ML estimates for materials that may not exist (not first-principles results).

orthorhombic Ag2O3(010) on a trigonal CaI2(0001) substrate / ML-r²SCAN+rVV10 with HSE06 band edges / hole barrier from Ag2O3 into CaI2: -0.10 eV
rhombohedral ordered ZnTe0.5Se0.5 in #160, point defect F_Te, Δμ at the growth limit of lowest defect ΔH_f / ML-r²SCAN+rVV10 with HSE06 band edges (remark: further charges may be stable) / defect formation enthalpy with the Fermi energy at midgap: 1.21 eV